* HfTe2–GeS monolayer interface: ML-r2SCAN+rVV10 with HSE06 band edges (remark: this method failed a lab check) Schottky barrier height for electrons 1.72 eV